- TiNi2Ga on AlGaN2(000-1): ML-r2SCAN with HSE06 band edges (remark: this method failed a lab check) electron barrier 1.8 eV
- SrRh2As2 (P21/c), (210) surface: ML-r2SCAN meta-GGA surface energy 0.9 J/m²
- calcium yttrium zirconium selenide CaY2ZrSe6 (Fdd2): ML-r2SCAN meta-GGA predicted band gap 1.5 eV
- Br dissolved in Cu at 800 K: ML-r2SCAN meta-GGA free energy of segregation to grain boundaries -1.1 eV
- TaPd12Cu3 intermetallic (P4/mmm), (112)-oriented surface: ML-r2SCAN meta-GGA surface energy 1.7 J/m²
- Pd3Ag intermetallic (P6_3/mmc): ML-DFT-LDA formation energy 0.0 eV per atom
- lithium copper nitride LiCu3N (Pm-3m): ML-r2SCAN meta-GGA predicted band gap 0.0 eV
- sodium lithium calcium nitride Na5Li5Ca4N2 (Pm-3m), (110)-oriented surface: ML-r2SCAN+rVV10 work function 2.8 eV
- zinc tin oxide ZnSn2O5 (Cmcm), F incorporated on the O sublattice: ML-r2SCAN with HSE06 band edges (remark: further charges may be stable) transition level above valence band (+1/0) 2.7 eV
- amorphous C89Sr11 oxynitride with 74% N: ML-r2SCAN+rVV10 (remark: a learned potential made the glass) density 3.5 g/cm³
- neodymium tantalum oxide Nd3TaO7 (Cmcm), (010)-oriented surface: ML-r2SCAN meta-GGA surface energy 1.2 J/m²
- Zn0.1875Cd0.8125Se/In0.5Al0.5As on GaSb(001): ML-HSE06 + SOC (remark: this method failed a lab check) hole barrier from the first layer into the second -0.7 eV
- Al0.625Ga0.375As0.8125P0.1875/Al0.5Ga0.5As0.9375P0.0625 on GaAs(001): ML-HSE06 + SOC (remark: this method failed a lab check) hole barrier from the first layer into the second -0.1 eV
- Pb2ScSbO6 (lead scandium antimonate) (R3): ML-HSE06 hybrid DFT electronic permittivity 5.0
- ordered SrSe0.25S0.75 (R-3m): ML-r2SCAN meta-GGA mean lattice thermal conductivity with one isotope of each element at 300 K by the Boltzmann equation in r2SCAN 8 W/(m K)
- Ge5F12 (P2_1/c): ML-r2SCAN+rVV10 mean electron effective mass 1.7 electron masses